Surrogate-model predictions

4H-carborundum, defect pair of an interstitial N atom and Cl incorporated on the C sublattice / ML-HSE06 hybrid DFT / association energy for (Cl_C-Nᵢ)⁺ from Cl_C²⁺ + Nᵢ⁻ (> 0 is attractive): 2.05 eV
monoclinic hafnium(IV) oxide, Ba diffusing interstitially, q = +2 / surrogate r2SCAN meta-GGA / migration barrier: 2.19 eV
θ-Al2O3 [C2/m], interstitial N next to interstitial Na / ML-predicted HSE06 hybrid DFT (remark: shallow levels aren't counted) / E(2+/3+) - E_VBM: 0.27 eV
zinc monoxide, defect pair of interstitial Zn and In incorporated on the Zn sublattice / estimated HSE06 hybrid DFT (remark: shallow levels aren't counted) / E_CBM - E(+/3+): 0.31 eV
gallium mononitride, defect pair of an interstitial Na atom and Zr incorporated on the Ga sublattice / ML-HSE06 hybrid DFT / association energy for (Zr_Ga-Naᵢ)²⁺ from Zr_Ga⁺ + Naᵢ⁺ (> 0 is attractive): -0.36 eV
β-Ga2O3 [C2/m], C on O's site next to a vacancy of Ga / ML-estimated HSE06 hybrid DFT (remark: shallow levels aren't counted) / E(+/3+) - E_VBM: 2.51 eV